Si-ended CoSi (111)/Ir (111) interface
functional: ML-r2SCAN+rVV10
remark: this method failed a lab check
interfacial work of separation: 4.12 J m⁻²

NbO (100) (Pm3̄m) on a Sn (100) (I4₁/amd) substrate
functional: ML-r2SCAN+rVV10
remark: this method failed a lab check
interfacial work of separation: 2.62 J m⁻²

amorphous As18Ag11Ge71
functional: ML-r2SCAN with HSE06's shift
remark: a learned potential made the glass; this method failed a lab check
predicted band gap energy by the Tauc method: 0.27 eV

Ru₂GaAs (Cmcm)
functional: ML-r2SCAN, quasi-harmonic to first order
αV/3 at 300 K (r2SCAN): 9.6 ppm/°C

Hf₅Sn₃/Ga₂AsP (001) interface
functional: ML-r²SCAN
interfacial energy per unit area (γ_int): -0.03 J m⁻²

ScBiS₃ (Pnma), V_S
functional: ML-r2SCAN with HSE06 band edges
remark: further charges may be stable
(0/−) CTL above the VBM: 1.87 eV

Bi (0001)–monolayer GaSe interface
functional: ML-r2SCAN+rVV10
unrelaxed separation energy per unit area: 0.23 J m⁻²

largely disordered Hf₃Zr deposited on amorphous ZrO₂, interfacial oxygen 4.5 nm⁻²
functional: ML-r²SCAN
remark: a learned potential made the glass; this method failed a lab check
effective work function: 3.51 eV